Machine-learning estimates, not calculations

Compound & Theory & Remark & Ideal work of separation [J m-2] \\
\hline
lanthanum antimonide (100) [Fm$\bar{3}$m]/Na$_{4}$OI$_{2}$(001) [I4/mmm] & estimated r²SCAN+rVV10 & this method failed a lab check: work of separation & 0.54 \\
Fm-3m Ni(110) on I-43m Li3NbO4(110) & estimated r²SCAN+rVV10 & this method failed a lab check: work of separation & 1.13 \\
Cu$_{3}$Au(100) [Pm$\bar{3}$m]/Sr$_{3}$Sn$_{2}$O$_{7}$(100) [Cmcm] & estimated r²SCAN+rVV10 & this method failed a lab check: work of separation & 1.04 \\
vanadium nitride (100) [Fm$\bar{3}$m]/Cu$_{2}$ZnSiTe$_{4}$(110) [I$\bar{4}$2m] & estimated r²SCAN+rVV10 & this method failed a lab check: work of separation & 0.78 \\
SrMg(111) [Pm$\bar{3}$m]/Nb$_{3}$B$_{2}$(100) [P4/mbm] & estimated r²SCAN+rVV10 & - & 2.48 \\
P4/mmm TiAlN2(001) [rock salt (100)] on I41/amd WB(001) & estimated r²SCAN+rVV10 & - & 2.84 \\
HfMo$_{2}$(100) [Fd$\bar{3}$m]/lead metaantimonate (10$\bar{1}$2) [P$\bar{3}$1m] & estimated r²SCAN+rVV10 & this method failed a lab check: work of separation & 4.21 \\
copper(100) [Fm$\bar{3}$m]/gold(III) oxide (010) [Fdd2] & estimated r²SCAN+rVV10 & this method failed a lab check: work of separation & 3.05 \\
tribarium silicate (112) [I4/mcm]/Cu$_{3}$VS$_{4}$(110) [P$\bar{4}$3m] & estimated r²SCAN+rVV10 & - & 1.2 \\
Pm-3m HoMg(100) on Pmmn Cu3Al(001) & estimated r²SCAN+rVV10 & - & 2.83 \\
MnIr(112) [P4/mmm]/dysprosium oxide (110) [Ia$\bar{3}$] & estimated r²SCAN+rVV10 & this method failed a lab check: work of separation & 2.4 \\
V$_{3}$Sn(100) [Pm$\bar{3}$n]/Mo$_{5}$Ge$_{3}$(100) [I4/mcm] & estimated r²SCAN+rVV10 & - & 4.09 \\